C₈H₅NiO₅ (space group P2₁) / ML-r2SCAN+rVV10 / valence-band density-of-states effective mass 10.9 m_0
C15H10AgN5F4 (space group P21) / ML-r2SCAN+rVV10 / valence-band density-of-states effective mass 8.6 m_0
LuY₃Al₄O₁₂ (space group R32) / ML-r2SCAN / valence-band density-of-states effective mass 4.1 m_0
Ni₂₂F₂₈N₂O₄ (space group P1̄) / ML-r2SCAN+rVV10 / valence-band density-of-states effective mass 6.8 m_0
Sr₅Ta₂O₉Cl₂ (space group P6₃/mmc) / ML-r2SCAN / valence-band density-of-states effective mass 4.0 m_0
MgTaO₃ (space group Cm) / ML-r2SCAN / valence-band density-of-states effective mass 4.7 m_0
C₁₅H₁₃BrB₄O₂ (space group P1̄) / ML-r2SCAN+rVV10 / valence-band density-of-states effective mass 8.3 m_0
UVS₅ (space group Pbcm) / ML-r2SCAN+U / valence-band density-of-states effective mass 4.1 m_0
BaMg₂Sb₂ (space group P3̄m1) / ML-r2SCAN+rVV10 / valence-band density-of-states effective mass 0.93 m_0
AlInCu₂Ge₄Te₃Se₅ (space group C2) / ML-r2SCAN+rVV10 / valence-band density-of-states effective mass 1.03 m_0
MnPd₃Th₂(PO₄)₆ (space group R3) / ML-r2SCAN+U / valence-band density-of-states effective mass 11.1 m_0
Li₄Sn₃F₁₀ (space group C2/c) / ML-r2SCAN / valence-band density-of-states effective mass 5.2 m_0
KSrCaBr4 (space group P21/m) / ML-r2SCAN+U+rVV10 / valence-band density-of-states effective mass 5.4 m_0
B₆H₈FeN₄O₃ (space group P1̄) / ML-r2SCAN+rVV10 / valence-band density-of-states effective mass 16.1 m_0
AgAuCl5 (space group C2/c) / ML-r2SCAN+rVV10 / valence-band density-of-states effective mass 5.1 m_0
C₁₅H₁₂BrN₃O (space group P1̄) / ML-r2SCAN+rVV10 / valence-band density-of-states effective mass 8.2 m_0
Rb₂CdBr₂F₂ (space group Pmc2₁) / ML-r2SCAN+rVV10 / valence-band density-of-states effective mass 6.4 m_0
H9C10N2O6F (space group Pc) / ML-r2SCAN+rVV10 / valence-band density-of-states effective mass 10.3 m_0
(ClF2)(AlF4) (space group P21/c) / ML-r2SCAN+rVV10 / valence-band density-of-states effective mass 16.8 m_0
Ge₈H₁₆Cu₄Cl₄S₄ (space group I4̄m2) / ML-r2SCAN+rVV10 / valence-band density-of-states effective mass 3.85 m_0
RbNaMo₂O₄ (space group P6₃/mmc) / ML-r2SCAN+U / valence-band density-of-states effective mass 9.7 m_0
FrIF6 (space group P-1) / ML-r2SCAN / valence-band density-of-states effective mass 13.2 m_0
TlPuVO₆ (space group C2) / ML-r2SCAN / valence-band density-of-states effective mass 6.5 m_0
ZnAl3O5 (space group C2/c) / ML-r2SCAN+U / valence-band density-of-states effective mass 4.0 m_0
ZnCd2Cl6 (space group P21) / ML-r2SCAN+U / valence-band density-of-states effective mass 6.0 m_0
K2TcBr2Cl4 (space group C2/m) / ML-r2SCAN+rVV10 / valence-band density-of-states effective mass 4.3 m_0
Ca5Ru2O12 (space group C2/m) / ML-r2SCAN / valence-band density-of-states effective mass 7.8 m_0
Ti₃Au₄Sn₄ (space group I4̄2m) / ML-r2SCAN / valence-band density-of-states effective mass 2.31 m_0
Na₂MgScSiS₆ (space group P1̄) / ML-r2SCAN+rVV10 / valence-band density-of-states effective mass 4.4 m_0
CaCuSbTe₃ (space group P2₁/m) / ML-r2SCAN / valence-band density-of-states effective mass 2.97 m_0
YInTeS (space group R3m) / ML-r2SCAN+rVV10 / valence-band density-of-states effective mass 0.40 m_0
CsKIn₂Sb₈ (space group P2) / ML-r2SCAN+rVV10 / valence-band density-of-states effective mass 1.05 m_0